Q: What does ML-r2SCAN meta-GGA give for manganese mercury arsenide (MnHg<sub>2</sub>As<sub>2</sub>) [P-3m1]?
A: The E<sub>form</sub> is -0.08 eV/atom.

Q: What does ML-r2SCAN meta-GGA give for strontium tantalum oxide (Sr<sub>3</sub>Ta<sub>2</sub>O<sub>7</sub>) [I4/mmm]?
A: The E<sub>form</sub> is -3.08 eV/atom.

Q: What does ML-r2SCAN meta-GGA give for amorphous Fe63Ti28Ta9 (remark: a learned potential made the glass)?
A: The formation energy is 0.04 eV/atom.

Task: estimate the ML-r2SCAN+rVV10 with HSE06 band edges result for calcium replacing tungsten (Ca<sub>W</sub>) in Se<sub>4</sub>Te<sub>2</sub>W<sub>3</sub> [P-6m2] (in the growth limit that most favours this defect) (remark: further charges may be stable).
Answer: formation energy (E<sub>F</sub> = E<sub>g</sub>/2) 3.16 eV

Task: estimate the ML model of a dielectric-dependent hybrid + spin-orbit coupling result for the LaAl<sub>0.75</sub>Y<sub>0.25</sub>O<sub>3</sub>/LaScO<sub>3</sub> heterojunction, pseudomorphic on PrScO<sub>3</sub>(001) (remark: this method failed a lab check).
Answer: ΔE<sub>v</sub> (LaAl<sub>0.75</sub>Y<sub>0.25</sub>O<sub>3</sub> relative to LaScO<sub>3</sub>) 0.04 eV

Q: What does an ML model of an optimally tuned hybrid with spin-orbit coupling give for LiMgNaSe<sub>4</sub>Si [Pc]?
A: The predicted energy gap is 4.65 eV.

Task: estimate the ML-r2SCAN meta-GGA result for Mg5Sc9In4Ga2 [C222].
Answer: modulus of rigidity (G) 40.6 GPa

Q: What does ML-r2SCAN+rVV10 with HSE06 band edges give for an Au (111) contact to ML ZrSe<sub>2</sub> (remark: this method failed a lab check)?
A: The Φ<sub>Bn</sub> is 0.26 eV.

Task: estimate the ML-HSE06 hybrid DFT result for a (110)-oriented rutile-type cobalt(II) fluoride surface (from the bulk band edges).
Answer: ionization energy 8.18 eV

Q: What does ML-r2SCAN+rVV10 give for Na2BeTe2 [Ibam]?
A: The modulus of rigidity (G) is 14.0 GPa.

Q: What does ML-r2SCAN+rVV10 give for orthorhombic Ag<sub>2</sub>GeS<sub>3</sub> (100) on a cubic CrN (100) substrate (remark: this method failed a lab check)?
A: The ideal work of separation (W<sub>sep</sub>) is 0.77 J/m².

Task: estimate the ML-r2SCAN meta-GGA result for La2Si7C5N4F2 [Cmc21].
Answer: electronic dielectric permittivity ε<sub>el</sub> (r2SCAN meta-GGA) 5.62

Q: What does ML-r2SCAN+D4 give for the (10-11) surface of LaTlC6 [P6/mmm]?
A: The vacuum work function is 3.27 eV.

Task: estimate the ML-r2SCAN+rVV10 result for glassy Ge<sub>0.14</sub>As<sub>0.43</sub>Se<sub>0.43</sub> (remark: a learned potential made the glass).
Answer: density 4.46 g/cc

Q: What does ML-r2SCAN meta-GGA give for Sr<sub>3</sub>Mg<sub>7</sub>Ga<sub>4</sub> intermetallic [C2/m]?
A: The modulus of rigidity (G) is 25.1 GPa.

Task: estimate the ML-r2SCAN meta-GGA result for titanium cobalt rhodium silicide (TiCoRhSi) [F-43m].
Answer: predicted energy gap 0.04 eV